Machine-learning estimates, not calculations

| Formula | Method | Remark | Work of separation [J/m²] |
|---|---|---|---|
| orthorhombic SrSi$_{6}$N$_{8}$(010)/monoclinic Te$_{2}$O$_{5}$(100) | estimated r2SCAN+rVV10 | - | 3.9 |
| Pm-3m TiRu(100) on P63/mmc Ti2InN(0001) | estimated r2SCAN+rVV10 | - | 5.2 |
| LaGaO$_{3}$(120) with a Ti(0001) overlayer | estimated r2SCAN+rVV10 | this method failed a lab check: a work of adhesion's change between two substrates | 3.3 |
| cubic Pt(100)/orthorhombic TaB(111) | estimated r2SCAN+rVV10 | - | 5.7 |
| W(100) [Pm$\bar{3}$n]/tetragonal Mo$_{5}$Ge$_{3}$(110) | estimated r2SCAN+rVV10 | - | 5 |
| cubic BN(110)/cubic La$_{2}$Hf$_{2}$O$_{7}$(110) | estimated r2SCAN+rVV10 | - | 1.2 |
| cubic LuPd(110)/trigonal Li$_{2}$ZrF$_{6}$(10$\bar{1}$0) | estimated r2SCAN+rVV10 | this method failed a lab check: work of separation | 0.8 |
| cubic LaZn(110)/hexagonal Pt$_{2}$Ge(10$\bar{1}$0) | estimated r2SCAN+rVV10 | - | 3.4 |
| tetragonal ZnGeP$_{2}$(100)/orthorhombic CoAsS(100) | estimated r2SCAN+rVV10 | - | 1.2 |
| tetragonal MoB(001)/tetragonal MoSi$_{2}$(101) | estimated r2SCAN+rVV10 | - | 3.6 |
| cubic Mo(110)/cubic YNi$_{2}$(100) | estimated r2SCAN+rVV10 | - | 3.8 |
| rhombohedral B(10$\bar{1}$1)/tetragonal TeO$_{2}$(101) | estimated r2SCAN+rVV10 | - | 3.1 |